Estimates, from a fitted model

Columns: ML-estimated band gap [electron volts]; ML-estimated volume per atom [Å³/atom]; ML-estimated formation energy [eV/atom]; ML-estimated electronic dielectric constant
CaReH9: 3.81 9.06 -0.20 3.9
Ba2CaW0.8Nb0.2O6: 3.54 14.87 -3.09 4.1
La1.62Ti0.38N0.66O2.28: 2.23 15.05 -3.21 5.4
SiPbSe3: 1.87 26.4 -0.54 8
Cd0.68Hg0.32Se: 0.91 28.2 -0.56 7.6
Zn0.9Sn0.1S: 2.96 20.6 -0.96 5.5
CsTi0.1W1.9O6: 3.08 15.69 -2.31 4.3
NaHoSe2O6: 5.04 14.71 -1.97 3.2
CsSn1.6Te0.4Br5: 2.38 36.5 -1.13 4.1
Ba1.2ScCuP0.8Se6: 1.53 25.5 -1.22 6.8
Sr5.76AlSn0.24O8: 4.68 15.90 -3.12 3.3
Cs2CuBi3Sb: 0.37 40.2 -0.32 12
CuHgS0.9O0.1I: 1.80 26.0 -0.32 6.4
CdAsS3: 2.38 22.6 -0.37 6.7
Sr0.66Ba1.34HfO4: 5.12 16.18 -3.53 4.0
YbHO: 1.51 11.84 -2.17 5.7